{"compound": "YPoI", "space_group": "Pmmn, #59", "method": "ML-r2SCAN+rVV10 shifted to the HSE06 gap", "refractive index at 589 nm (along c)": 2.72}
{"compound": "Nb2CaLiO6F", "space_group": "P-1, #2", "method": "ML-r2SCAN shifted to the HSE06 gap", "refractive index at 589 nm (along c)": 1.99}
{"compound": "CsKGeBr2H2", "space_group": "I4mm", "method": "ML-r2SCAN+rVV10 shifted to the HSE06 gap", "refractive index at 589 nm (along c)": 1.91}
{"compound": "Sr2FeNbO6", "space_group": "P-3m1", "method": "ML-r2SCAN+U shifted to the HSE06 gap", "refractive index at 589 nm (along c)": 2.23}
{"compound": "Br2SnO3", "space_group": "Pm, #6", "method": "ML-r2SCAN shifted to the HSE06 gap", "refractive index at 589 nm (along c)": 2.02}
{"compound": "stannous metaphosphate", "space_group": "Pbca, #61", "method": "ML-r2SCAN+rVV10 shifted to the HSE06 gap", "refractive index at 589 nm (along c)": 1.77}
{"compound": "zinc disulfide", "space_group": "Pna21, #33", "method": "ML-r2SCAN+rVV10 shifted to the HSE06 gap", "refractive index at 589 nm (along c)": 2.56}
{"compound": "BeTl2Cl4", "space_group": "C2/m, #12", "method": "ML-r2SCAN shifted to the HSE06 gap", "refractive index at 589 nm (along c)": 2.01}
{"compound": "Rb2MnMgS4", "space_group": "I-4", "method": "ML-r2SCAN+rVV10 shifted to the HSE06 gap", "refractive index at 589 nm (along c)": 2.08}
{"compound": "CaSiGeO6", "space_group": "P-31c, #163", "method": "ML-r2SCAN shifted to the HSE06 gap", "refractive index at 589 nm (along c)": 1.74}
{"compound": "scheelite-type potassium tetraoxorhenate(VII)", "method": "ML-r2SCAN shifted to the HSE06 gap", "refractive index at 589 nm (along c)": 1.86}
{"compound": "Mg2SI", "space_group": "Pnma, #62", "method": "ML-r2SCAN shifted to the HSE06 gap", "refractive index at 589 nm (along c)": 2.24}
{"compound": "CaGeS2", "space_group": "Pmn21, #31", "method": "ML-r2SCAN+rVV10 shifted to the HSE06 gap", "refractive index at 589 nm (along c)": 3.39}
{"compound": "Fe2AgKBr8", "space_group": "P-3, #147", "method": "ML-r2SCAN+U+rVV10 shifted to the HSE06 gap", "refractive index at 589 nm (along c)": 2.24}
{"compound": "Ru2PtBa6O12Br2", "space_group": "P-3m1, #164", "method": "ML-r2SCAN shifted to the HSE06 gap", "refractive index at 589 nm (along c)": 2.15}
{"compound": "MgSrRaSi2S7", "space_group": "P21, #4", "method": "ML-r2SCAN shifted to the HSE06 gap", "refractive index at 589 nm (along c)": 2.19}
{"compound": "Hf3MgAs3Rh3O19", "space_group": "P-31c, #163", "method": "ML-r2SCAN shifted to the HSE06 gap", "refractive index at 589 nm (along c)": 2.18}
{"compound": "Mn6TiF20", "space_group": "P21/c, #14", "method": "ML-r2SCAN+U+rVV10 shifted to the HSE06 gap", "refractive index at 589 nm (along c)": 2.02}
{"compound": "Sn2CuK6As3S12", "space_group": "Fddd, #70", "method": "ML-r2SCAN+rVV10 shifted to the HSE06 gap", "refractive index at 589 nm (along c)": 2.36}
{"compound": "AgVLiCsSe3S", "space_group": "C2, #5", "method": "ML-r2SCAN shifted to the HSE06 gap", "refractive index at 589 nm (along c)": 2.81}
{"compound": "CuNa2FrF5", "space_group": "P4/mbm, #127", "method": "ML-r2SCAN shifted to the HSE06 gap", "refractive index at 589 nm (along c)": 1.49}
{"compound": "Sr2AlCO3F5", "space_group": "P21, #4", "method": "ML-r2SCAN shifted to the HSE06 gap", "refractive index at 589 nm (along c)": 1.51}
{"compound": "KMnO4", "space_group": "Pnma, #62", "method": "ML-r2SCAN shifted to the HSE06 gap", "refractive index at 589 nm (along c)": 2.13}
{"compound": "Rb2SbAlS5", "space_group": "Cmc21, #36", "method": "ML-r2SCAN+rVV10 shifted to the HSE06 gap", "refractive index at 589 nm (along c)": 2.36}
{"compound": "Pb2SbBr", "space_group": "R-3m", "method": "ML-r2SCAN+rVV10 shifted to the HSE06 gap", "refractive index at 589 nm (along c)": 4.89}
{"compound": "ReCa2NaN4", "space_group": "Pmn21, #31", "method": "ML-r2SCAN shifted to the HSE06 gap", "refractive index at 589 nm (along c)": 2.29}
{"compound": "TlCs4SbCl12", "space_group": "I41/amd, #141", "method": "ML-r2SCAN+rVV10 shifted to the HSE06 gap", "refractive index at 589 nm (along c)": 1.94}
{"compound": "InLi2Rb4SbAs4", "space_group": "P2, #3", "method": "ML-r2SCAN+rVV10 shifted to the HSE06 gap", "refractive index at 589 nm (along c)": 3.27}
{"compound": "AgY2CoO6", "space_group": "R3", "method": "ML-r2SCAN shifted to the HSE06 gap", "refractive index at 589 nm (along c)": 3.34}
{"compound": "GeCrO4", "space_group": "Pnma", "method": "ML-r2SCAN shifted to the HSE06 gap", "refractive index at 589 nm (along c)": 2.49}
{"compound": "Cr2Cs3I9", "space_group": "R-3c, #167", "method": "ML-r2SCAN+U+rVV10 shifted to the HSE06 gap", "refractive index at 589 nm (along c)": 2.55}
{"compound": "SrGeOS2", "space_group": "P212121", "method": "ML-r2SCAN shifted to the HSE06 gap", "refractive index at 589 nm (along c)": 2.07}